Crystal, Theory, Remark, ΔV_th [V]
amorphous SiO₂/HfO₂ stack with an oxide layer whose cations are 75% tin and 25% boron, ML-DFT-r2SCAN, a learned potential made the glass; this method failed a lab check; the HfO2 is largely crystalline, -0.041